Surrogate-model predictions

α-quartz SiO2, nearest-neighbour pair of Se on the O sublattice and Ba on the Si sublattice; ML-predicted HSE06; neutral binding energy: 3.68 eV
SiC in P63mc, Ru migration by the interstitial mechanism, 4H, charge +1; ML-predicted HSE06; long-range migration barrier: 2.3 eV
rutile TiO2, diffusing Ga interstitials, q = +1; ML-HSE06; migration barrier: 0.87 eV
zinc-blende CdTe, Br in interstitial configuration in the -1 charge state; estimated r2SCAN; migration barrier: 0.82 eV
alpha-Al2O3 in R-3c, one C atom in an interstitial position immediately neighbouring Hf on the Al sublattice; surrogate HSE06; binding energy of the pair in charge state -3: 1.63 eV
rock-salt MgO, interstitial Cr next to interstitial Cu; estimated HSE06; binding energy at E_F = the conduction band's bottom: 0.89 eV
orthorhombic Si2N2O, nearest-neighbor pair of a Cu atom at an interstitial site and F in place of one N atom; ML-predicted HSE06; fixed-charge binding energy (q = +1): 0.92 eV
La2O3 in P-3m1, interstitial Pd atom [+1], hexagonal; surrogate r2SCAN; migration barrier: 0.82 eV
beta-Si3N4, scandium replacing a silicon atom next to a Sn_Si substitution; ML-estimated HSE06; binding energy (positive if they attract) (Sc_Si(-1) + Sn_Si(-2) → Sc_Si–Sn_Si(-3)): -0.75 eV
cuprite Cu2O, Pt on interstitial sites in charge state +1; ML-r2SCAN; diffusion barrier: 0.83 eV
WS2 in P63/mmc, Mo(i)(+2), bulk 2H; ML-predicted r2SCAN; migration barrier: 1.27 eV
tetragonal SrTiO3, Cl_O + V_O complex with charge +1; ML-estimated r2SCAN; migration barrier: 2.07 eV
zinc-blende InP, In-site Nb with an adjacent In vacancy in charge state -2; ML-predicted r2SCAN; long-range migration barrier: 1.79 eV
monoclinic HfO2, nearest-neighbor pair of magnesium substituting for hafnium and lutetium replacing a hafnium atom; ML-HSE06; binding energy (positive if they attract) (Fermi level at mid-gap): -0.33 eV
diamond, F atom occupying a C site paired with Si at a C site; ML-predicted HSE06; binding energy (attraction positive) for F_C(0) + Si_C(0) → F_C–Si_C(0): 2.47 eV
wurtzite GaN, Se in place of one N atom beside Mn at a Ga site; surrogate HSE06; complex binding energy, Mn_Ga(+1) + Se_N(+1) → Mn_Ga–Se_N(+2): 0.03 eV
bulk hexagonal BN, Ca_B-F_i complex; ML-predicted HSE06; binding energy in the neutral charge state: 3.38 eV
HfZrO4 in Pc, one O atom in an interstitial position adjacent to interstitial Co, an ordered alloy; surrogate HSE06; binding energy of the +2 complex: 0.28 eV
zinc-blende GaAs, selenium replacing an arsenic atom beside substitutional scandium on the gallium sublattice; ML-HSE06; binding energy, neutral complex from neutral partners: 0.18 eV
zinc-blende SiGe, nearest-neighbour configuration of substitutional Re on the Si site and Na occupying one Si site, an ordered alloy; estimated HSE06 (remark: shallow levels aren't counted); 0/-1 level relative to the VBM: 0.43 eV
zinc-blende GaP, nearest-neighbour pair of the Te-on-P substitution and a single Hf atom replacing Ga; ML-estimated HSE06; binding energy (positive if they attract) (Fermi level at mid-gap): -0.44 eV
2H-WSe2, K on W's site next to N on Se's site; estimated HSE06 (remark: shallow levels aren't counted); transition level above valence band (+1/0): 0.01 eV
ZrO2 in P21/c, +2 state of Co in interstitial configuration, monoclinic; surrogate r2SCAN; activation energy for migration: 3.14 eV
diamond cubic Si in Fd-3m, extra, interstitial Mn atom beside a Hf_Si substitution; ML-estimated HSE06 (remark: shallow levels aren't counted); transition level above valence band (+1/0): 1.04 eV
bixbyite In2O3 in Ia-3, 1NN complex of a single Cr interstitial with S occupying one O site; surrogate HSE06 (remark: shallow levels aren't counted); transition level below conduction band (+5/+3): 1.79 eV
wurtzite AlN, complex of substitutional O on the N sublattice and an extra, interstitial O atom; ML-estimated HSE06 (remark: shallow levels aren't counted); +1/-1 ionization level above the VBM: 2.04 eV
zinc-blende BAs, Pt in interstitial configuration, q = +1; surrogate HSE06; activation energy for migration: 1.28 eV
zinc-blende GaSb, Al replacing a Ga atom paired with Hf at a Ga site; ML-HSE06; binding energy (positive if they attract) (between neutral defects): 0.01 eV
HfSiO4 in I41/amd, Ge_Hf-Y_Hf complex; ML-estimated HSE06 (remark: shallow levels aren't counted); +1/0 level, VBM-referenced: 0.07 eV
β-Ga2O3, mobile interstitial N carrying total charge +5; ML-r2SCAN; migration barrier: 1.59 eV
ZnS in F-43m, Si migration by the vacancy mechanism, zinc-blende, on Zn's site, paired with a vacancy of Zn, charge 0; estimated r2SCAN; activation energy for migration: 2.21 eV
wurtzite ZnO in P63mc, Be_i interstitial beside an aluminum atom occupying a zinc site; estimated HSE06; energy gain upon Al_Zn(+1) + Be_i(+2) → Al_Zn–Be_i(+3): -1.15 eV